Machine-learning estimates for materials that may not exist

Cs4Na3KBr8 (P-31m) by ML-r2SCAN+rVV10 -> effective hole mass 4 m₀
LiIn₂PTe₂ (I4̄m2) by ML-r2SCAN+rVV10, averaged at 300 K -> average hole effective mass 0.6 m₀